Machine-learning estimates, not calculations

cubic RuS2(100) deposited on rhombohedral Al2O3(11-23) by ML-predicted r2SCAN+rVV10 → work of separation per unit area 0.69 J/m²
Fd-3m NdPt2(110) on Pa-3 PdSb2(110) by ML-predicted r2SCAN+rVV10 → work of separation per unit area 2.52 J/m²
tetragonal Ni3P(110) deposited on rhombohedral NiS(11-20) by ML-predicted r2SCAN+rVV10 → work of separation per unit area 1.79 J/m²
hexagonal Ti2GaC(10-10) deposited on orthorhombic BaPd(010) by ML-predicted r2SCAN+rVV10 → work of separation per unit area 1.27 J/m²
hexagonal NbAu2(10-11) deposited on trigonal BiPO4(10-10) by ML-predicted r2SCAN+rVV10 (remark: this method failed a lab check: work of separation) → work of separation per unit area 1.26 J/m²
cubic Laves phase ZrW2(111) deposited on pyrite-type PdSb2(111) by ML-predicted r2SCAN+rVV10 → work of separation per unit area 4.2 J/m²
trigonal Co2AlSi2(01-11) deposited on tetragonal YSi2(101) by ML-predicted r2SCAN+rVV10 → work of separation per unit area 2.33 J/m²
tetragonal Zr2Ni(211) deposited on cubic MgSe(100) by ML-predicted r2SCAN+rVV10 (remark: this method failed a lab check: work of separation) → work of separation per unit area 1.56 J/m²
P63/mmc CuAlO2(11-20) on Cmcm Ta3N5(001) by ML-predicted r2SCAN+rVV10 → work of separation per unit area 1.64 J/m²
Pm-3m HoMg(110) on P63/mmc Tm(10-10) by ML-predicted r2SCAN+rVV10 → work of separation per unit area 2.03 J/m²
orthorhombic PbBr2(101) deposited on cubic CdTe(110) by ML-predicted r2SCAN+rVV10 → work of separation per unit area 0.42 J/m²
cubic V3Si(111) deposited on hexagonal LaCu2(10-10) by ML-predicted r2SCAN+rVV10 → work of separation per unit area 3.51 J/m²
Rh(111) on SnO(001) (litharge structure) by ML-predicted r2SCAN+rVV10 (remark: this method failed a lab check: a work of adhesion's change between two substrates) → interface separation energy 2.07 J/m²
β-Ta2N(11-2-1) deposited on rhombohedral HgIn(01-12) by ML-predicted r2SCAN+rVV10 → work of separation per unit area 2.23 J/m²
rhombohedral MgTiO3(10-14) deposited on cubic SrF2(111) by ML-predicted r2SCAN+rVV10 → work of separation per unit area 0.97 J/m²
Pa-3 PdSb2(111) on Fm-3m Ir(111) by ML-predicted r2SCAN+rVV10 → work of separation per unit area 2.97 J/m²
Pnma TiSi(210) on Fm-3m HoTe(100) by ML-predicted r2SCAN+rVV10 → work of separation per unit area 1.35 J/m²
monoclinic Ba2TiO4(001) deposited on tetragonal Bi2OS2(001) by ML-predicted r2SCAN+rVV10 → work of separation per unit area 0.56 J/m²
R-3m Ti8C5(01-12) on Pna21 ZnCl2(010) by ML-predicted r2SCAN+rVV10 (remark: this method failed a lab check: work of separation) → work of separation per unit area 1.56 J/m²
cubic RuAl(100) deposited on α-BaCu2Se2(001) by ML-predicted r2SCAN+rVV10 (remark: this method failed a lab check: work of separation) → work of separation per unit area 3.2 J/m²
cubic GaAs(110) deposited on defect chalcopyrite ZnAl2Te4(100) by ML-predicted r2SCAN+rVV10 → work of separation per unit area 0.28 J/m²
cubic Laves phase YPt2(100) deposited on cubic GaAs(110) by ML-predicted r2SCAN+rVV10 (remark: this method failed a lab check: work of separation) → work of separation per unit area 1.85 J/m²
tetragonal Zr2Ni(110) deposited on Cu3Au-type VIr3(110) by ML-predicted r2SCAN+rVV10 → work of separation per unit area 5.62 J/m²
face-centered cubic Ag(111) deposited on tetragonal Ta3B2(110) by ML-predicted r2SCAN+rVV10 → work of separation per unit area 2.94 J/m²
Pnma Ni2Si(100) on Pm-3m SrMg(110) by ML-predicted r2SCAN+rVV10 → work of separation per unit area 2.62 J/m²
cubic CoSi2(110) deposited on cubic Laves phase LuIr2(111) by ML-predicted r2SCAN+rVV10 → work of separation per unit area 4.31 J/m²
monoclinic MoO2(010) deposited on trigonal MgI2(0001) by ML-predicted r2SCAN+rVV10 (remark: this method failed a lab check: work of separation) → work of separation per unit area 0.23 J/m²
Im-3m W(100) on I4/mmm Ba2ZrS4(001) by ML-predicted r2SCAN+rVV10 (remark: this method failed a lab check: work of separation) → work of separation per unit area 1.74 J/m²
P-3m1 Zr5Te6(11-20) on Fddd InOF(011) by ML-predicted r2SCAN+rVV10 (remark: this method failed a lab check: work of separation) → work of separation per unit area 1.83 J/m²
α-Ta(110) deposited on cubic ZrN(100) by ML-predicted r2SCAN+rVV10 → work of separation per unit area 3.3 J/m²
R-3m GeSb2Te4(0001) on P63mc ZnS(10-10) [4H polytype] by ML-predicted r2SCAN+rVV10 → work of separation per unit area 0.26 J/m²
tetragonal CuAlSe2(101) deposited on cubic ZnTe(110) by ML-predicted r2SCAN+rVV10 → work of separation per unit area 0.51 J/m²